Estimated by a model fitted to DFT

Calculations on tetragonal CoSn2(100) on CrB-type TaB(010) with ML-estimated r²SCAN+rVV10 yield a work of separation per unit area of 3.33 J/m2.

Calculations on hexagonal Mg(10-10) on tetragonal CuBSe2(101) with ML-estimated r²SCAN+rVV10 (remark: this method failed a lab check: work of separation) yield a work of separation per unit area of 1.15 J/m2.